Estimates for ideal, clean interfaces

## Pm-3m NdCd(110) on I-42d AgAlS2(110)
ML-estimated r2SCAN+rVV10 results
remark: this method failed a lab check: work of separation
separation work: 1.5 J m⁻²

## K$_2$SO$_4$(100) on a K$_3$P(10$\bar{1}$0) substrate
ML-estimated r2SCAN+rVV10 results
separation work: 0.6 J m⁻²

## SrMg(100) on a RbH(110) substrate
ML-estimated r2SCAN+rVV10 results
remark: this method failed a lab check: work of separation
separation work: 0.7 J m⁻²

## HfSiO$_4$(100) on a BeS(111)A substrate
ML-estimated r2SCAN+rVV10 results
separation work: 1.2 J m⁻²

## LiPb(10$\bar{1}$1) on a MnPd(001) substrate
ML-estimated r2SCAN+rVV10 results
separation work: 2.2 J m⁻²

## SrNbO$_3$(010) on a LaInO$_3$(001) substrate
ML-estimated r2SCAN+rVV10 results
remark: this method failed a lab check: work of separation
separation work: 2.5 J m⁻²

## Cmcm ZrSi2(021) on R-3m KLaS2(0001)
ML-estimated r2SCAN+rVV10 results
remark: this method failed a lab check: work of separation
separation work: 0.3 J m⁻²

## Lu$_2$Si$_2$O$_7$(110) on a P(010) substrate
ML-estimated r2SCAN+rVV10 results
separation work: 0.3 J m⁻²

## Pm(0001) on a Pt$_6$Si$_5$(001) substrate
ML-estimated r2SCAN+rVV10 results
separation work: 4 J m⁻²

## Pt(110) on a NaHoS$_2$(0001) substrate
ML-estimated r2SCAN+rVV10 results
remark: this method failed a lab check: work of separation
separation work: 1.3 J m⁻²

## cubic TaN(100) on a LiH(100) substrate
ML-estimated r2SCAN+rVV10 results
remark: this method failed a lab check: work of separation
separation work: 1.3 J m⁻²

## Fm-3m ThN(111) on P63/mmc Cd(0001)
ML-estimated r2SCAN+rVV10 results
separation work: 1.9 J m⁻²

## MgAg(110) on a TaB$_2$(10$\bar{1}$2) substrate
ML-estimated r2SCAN+rVV10 results
separation work: 2.4 J m⁻²

## In(110) on a V$_5$Si$_3$(100) substrate
ML-estimated r2SCAN+rVV10 results
separation work: 3 J m⁻²

## Bi$_3$Se$_4$(0001) on an AuZn(111) substrate
ML-estimated r2SCAN+rVV10 results
separation work: 0.8 J m⁻²

## R-3 Ba2BiSbO6(01-12) on I-42d MgSiAs2(001)
ML-estimated r2SCAN+rVV10 results
separation work: 1.4 J m⁻²